Machine-learning estimates, not calculations

When Pmmn Ag3Sn(021) on Pnnm RuSb2(010) is calculated with ML-r²SCAN+rVV10 (remark: this method failed a lab check: work of separation), the work of separation is 1.3 J/m².
When rhombohedral As (0001) covered by hexagonal LaGa2 (0001) is calculated with ML-r²SCAN+rVV10, the work of separation is 1.9 J/m².
When P-6m2 WC(10-11) on I4122 CdAs2(110) is calculated with ML-r²SCAN+rVV10 (remark: this method failed a lab check: work of separation), the work of separation is 2.2 J/m².
We ran ML-r²SCAN+rVV10 on hexagonal Ti (10-10) covered by rhombohedral MoB2 (10-14) and found that its work of separation is 5.1 J/m².
When cubic LaAlO3 (110) covered by β-Ta2N (10-10) is calculated with ML-r²SCAN+rVV10 (remark: this method failed a lab check: work of separation), the work of separation is 2.3 J/m².
We ran ML-r²SCAN+rVV10 on R-3 ZnPdF6(01-12) on P3221 SiO2(10-10) and found that its work of separation is 2.8 J/m².
When cubic YH2 (110) covered by hexagonal VP (10-10) is calculated with ML-r²SCAN+rVV10, the work of separation is 1.8 J/m².
We ran ML-r²SCAN+rVV10 on TiAl (101) on a rock salt-type ZrC (001) substrate (remark: this method has passed no lab check, and failed one on pairs that react) and found that its work of separation is 2.5 J/m².
We ran ML-r²SCAN+rVV10 on tetragonal YSi2 (001) covered by tetragonal FePd (001) and found that its work of separation is 4.6 J/m².
When rhombohedral RhF3 (01-12) covered by cubic LaPt2 (111) is calculated with ML-r²SCAN+rVV10 (remark: this method failed a lab check: work of separation), the work of separation is 4.4 J/m².
When Pmc21 AlGaN2(110) [wurtzite (10-10)] on R-3m CuInO2(01-12) is calculated with ML-r²SCAN+rVV10, the work of separation is 1.8 J/m².
We ran ML-r²SCAN+rVV10 on CuAu (101) on a rock salt-type MgO (110) substrate (remark: this method failed a lab check: a work of adhesion's change between two substrates) and found that its work of separation is 1.5 J/m².
When cubic La2O3 (110) covered by C49 ZrSi2 (021) is calculated with ML-r²SCAN+rVV10 (remark: this method failed a lab check: work of separation), the work of separation is 1.3 J/m².
When Cmcm HfGe2(010) on P212121 As2O5(100) is calculated with ML-r²SCAN+rVV10 (remark: this method failed a lab check: work of separation), the work of separation is 3.3 J/m².
We ran ML-r²SCAN+rVV10 on Pd (111) on an Al-terminated 211 MAX-type V2AlC (0001) substrate (remark: this method has passed no lab check, and failed one on pairs that react) and found that its work of separation is 4.9 J/m².
When α-B6O (0001) covered by fcc Pt (111) is calculated with ML-r²SCAN+rVV10 (remark: this method failed a lab check: work of separation), the work of separation is 4.6 J/m².